To the reader: each result here is what a machine-learned model estimates the named functional would give, not a calculation or measurement. Some random noise has been added.

ML-predicted r2SCAN predicts the dopant segregation energy (positive if the dopant prefers the semiconductor interior to every interface site) for the Ta_i defect at the interface between TaGe2 (CrSi2 type) and Si(001) (remark: an idealized interface) to be about -1.6 eV.
The ML-predicted r2SCAN result for the interfacial segregation energy (energy at the preferred interface site, taking the semiconductor interior as zero) of the Yb3Si5/SiGe(001) heterointerface hosting the Sc interstitial (remark: an idealized interface) is about -1.03 eV.
We consider interstitial vanadium at the junction of Cd and Si(111) (remark: an idealized interface), for which the ML-predicted r2SCAN interface segregation energy (referenced to the dopant inside the semiconductor, negative if the best interface site attracts it) is -0.85 eV.
When Ta at an interstitial site placed at the Sr-on-Si(110) interface (remark: an idealized interface) is treated with ML-predicted r2SCAN, the interfacial dopant segregation energy is -1.19 eV.
